| compound | functional | remark | energy of formation (E_form) [eV atom⁻¹] |
|---|---|---|---|
| a-SiO₂-SrO (27 mol% SrO, balance SiO₂) | ML-r2SCAN | a learned potential made the glass | -3.03 |